Machine-learning estimates, not calculations

- ordered Hf₀.₅Zr₀.₅O₂ (space group Pc), barium-zirconium pair (Ba_Hf–Zrᵢ), an ordered alloy: ML-predicted HSE06 (remark: shallow levels aren't counted) (2+/3+) triple donor level above the valence band 0.65 eV
- sapphire (aluminum oxide), carbon-phosphorus pair (C_Al–P_O): ML-HSE06 (remark: shallow levels aren't counted) (2−/0) transition level above the valence band 5.46 eV
- wurtzite ZnO (space group P63mc), Na on Zn's site next to interstitial Fe: ML-estimated HSE06 (remark: shallow levels aren't counted) (0/+) donor level above the valence band 1.89 eV
- cubic scandia, hafnium-silicon pair (Hf_Sc–Si_O): ML-estimated HSE06 (remark: shallow levels aren't counted) (3−/−) transition level above the valence band 5.58 eV